Machine-learning estimates, not calculations

* monoclinic HfO2, first-neighbour pair formed by one Cr atom in an interstitial position and the In_Hf substitutional defect: ML-estimated HSE06 (remark: shallow levels aren't counted) 0/-1 ionization level above the VBM 4.05 eV
* 3C-SiC, Ni at a site normally held by Si in the first coordination shell of one Cl atom in place of a host Si atom: surrogate HSE06 pair binding energy at total charge -1 1.5 eV